Machine-learning estimates.

Task: estimate the ML-r2SCAN+rVV10 result for amorphous In12.4Sn11.7Ge11.3O64.6 (remark: a learned potential made the glass).
Answer: formation energy -1.75 eV/atom